Estimated by a model fitted to DFT

According to ML-predicted HSE06, a Re–C defect pair (Re_{Hf}–C_{O}) in o-hafnium oxide [Pca2₁] (remark: shallow levels aren't counted) has a (+7/+5) charge transition level above the VBM of 1.93 eV.

At the ML-estimated HSE06 level, a Mg–C defect pair (Mg_{Zn}–C_{S}) in cubic zinc sulfide (remark: shallow levels aren't counted) shows a (-1/-2) charge transition level above the VBM of 1.8 eV.

At the ML-predicted HSE06 level, Mn diffusing interstitially in rutile germanium dioxide (q = +2) shows a migration barrier of 0.48 eV.

At the ML-estimated HSE06 level, Al on Ga's site next to interstitial C in β-Ga2O3 [C2/m] shows an E_b (> 0 is attractive) for n-type limit, E_F = E_c of 0.08 eV.

According to ML-estimated HSE06, Mg on Si's site next to interstitial Ni in 4H-SiC [P63mc] (remark: shallow levels aren't counted) has a (+1/0) charge transition level above the VBM of 0.25 eV.

According to ML-HSE06, a Zn–Hf defect pair (Zn_{Si}–Hf_{Si}) in β-silicon nitride (remark: shallow levels aren't counted) has a (-2/-3) charge transition level above the VBM of 5.76 eV.

At the ML-HSE06 level, a vacancy–As defect pair (V_{O}–As_{Ga}) in monoclinic InGaZnO₄ (IGZO) [P2/m] (an ordered alloy) shows an E_b (> 0 is attractive) for E_F = E_v + E_g/2 of -1.13 eV.

At the surrogate HSE06 level, a Si–In defect pair (Si_{Zr}–In_{Zr}) in monoclinic HfZrO₄ (HZO) [Pc] (an ordered alloy) (remark: shallow levels aren't counted) shows a (+1/0) charge transition level above the VBM of 0.67 eV.

At the surrogate HSE06 level, a Na–Sc defect pair (Naᵢ–Sc_{Al}) in α-alumina shows an E_b (> 0 is attractive) for n-type limit, E_F = E_c of 1.27 eV.

According to ML-predicted HSE06, a Li–Ge defect pair (Li_{Si}–Ge_{Si}) in c-silicon has an E_b (> 0 is attractive) for p-type limit, E_F = E_v of 0.33 eV.

At the ML-estimated HSE06 level, B on Zr's site next to B on Zr's site in monoclinic ZrO2 [P21/c] (remark: shallow levels aren't counted) shows a (-2/-4) charge transition level above the VBM of 4.99 eV.

According to ML-HSE06, a Sn–Li defect pair (Sn_{Si}–Li_{Si}) in orthorhombic Si₂N₂O (disilicon dinitride oxide) [Cmc2₁] (remark: shallow levels aren't counted) has a (+1/0) charge transition level above the VBM of 0.68 eV.

At the ML-predicted HSE06 level, a Cu–vacancy defect pair (Cuᵢ–V_{W}) in 2H-tungsten disulfide shows an E_b (> 0 is attractive) for (V_{W}-Cuᵢ)[-3] from V_{W}[-3] + Cuᵢ[0] of 2.19 eV.

According to ML-estimated HSE06, a Lu–Ca defect pair (Lu_{Zn}–Ca_{Zn}) in wurtzite zinc oxide [P6₃mc] has an E_b (> 0 is attractive) for (Ca_{Zn}-Lu_{Zn})[+1] from Ca_{Zn}[0] + Lu_{Zn}[+1] of 0.03 eV.

At the ML-predicted HSE06 level, a Sb–Sb defect pair (Sb_{In}–Sb_{In}) in bixbyite indium oxide [Ia3̄] shows an E_b (> 0 is attractive) for neutral pair from neutral constituents of -1.28 eV.

At the ML-HSE06 level, a Sn–Sc defect pair (Sn_{C}–Sc_{C}) in diamond (carbon) (remark: shallow levels aren't counted) shows a (+1/0) charge transition level below the CBM of 2.01 eV.

According to surrogate HSE06, a Hf–Ca defect pair (Hf_{Ga}–Ca_{Ga}) in hexagonal gallium nitride has an E_b (> 0 is attractive) for (Ca_{Ga}-Hf_{Ga})[0] from Ca_{Ga}[-1] + Hf_{Ga}[+1] of 0.57 eV.

According to estimated HSE06, a Zr–W defect pair (Zr_{Sn}–W_{Sn}) in α-tin monoxide (remark: shallow levels aren't counted) has a (+1/0) charge transition level above the VBM of 0.52 eV.

At the ML-predicted HSE06 level, an O–Ga defect pair (O_{P}–Ga_{P}) in zinc blende indium phosphide shows an E_b (> 0 is attractive) for (Ga_{P}-O_{P})[-1] from Ga_{P}[-2] + O_{P}[+1] of 0.86 eV.

At the ML-predicted HSE06 level, a La–Ca defect pair (La_{Mg}–Ca_{Mg}) in cubic MgO (magnesium oxide) [Fm3̄m] shows an E_b (> 0 is attractive) for (Ca_{Mg}-La_{Mg})[+1] from Ca_{Mg}[0] + La_{Mg}[+1] of -0.03 eV.

At the estimated HSE06 level, N on O's site next to a vacancy of Si in alpha-quartz SiO2 [P3221] shows an E_b (> 0 is attractive) for (N_{O}-V_{Si})[-5] from N_{O}[-1] + V_{Si}[-4] of -2.43 eV.

At the ML-estimated HSE06 level, Al on Ga's site next to a vacancy of Ga in zinc-blende GaAs [F-43m] shows an E_b (> 0 is attractive) for neutral pair from neutral constituents of 0.03 eV.

According to estimated HSE06, an O–H defect pair (Oᵢ–Hᵢ) in cubic boron arsenide [F4̄3m] has an E_b (> 0 is attractive) for neutral pair from neutral constituents of 0.56 eV.

At the estimated HSE06 level, a Sc–F defect pair (Sc_{B}–F_{N}) in hexagonal boron nitride shows an E_b (> 0 is attractive) for (F_{N}-Sc_{B})[+2] from F_{N}[+2] + Sc_{B}[0] of 2.09 eV.